Machine-learning estimates, not calculations

Si(110)/Mg₃Nb₆O₁₁(0001) interface by surrogate r2SCAN+rVV10 → work of separation 1.34 J/m²
Cu₃Al(100)/hexagonal Co(101̄1) interface by surrogate r2SCAN+rVV10 → work of separation 4.07 J/m²
NiSb₂(010)/Ir(110) interface by surrogate r2SCAN+rVV10 → work of separation 3.44 J/m²
TiTc(111)/MgCu₂(111) interface by surrogate r2SCAN+rVV10 → work of separation 3.48 J/m²
P-3m1 Sc2C(10-10) on P42/mnm TiO2(110) by surrogate r2SCAN+rVV10 (remark: this method failed a lab check: work of separation) → work of separation 2.54 J/m²
TbAs(100)/InP(100) interface by surrogate r2SCAN+rVV10 (remark: this method failed a lab check: work of separation) → work of separation 1.19 J/m²
FeAs₂(001)/CaWO₄(101) interface by surrogate r2SCAN+rVV10 → work of separation 0.69 J/m²
VB(010)/cubic C(110) interface by surrogate r2SCAN+rVV10 (remark: this method failed a lab check: work of separation) → work of separation 5.43 J/m²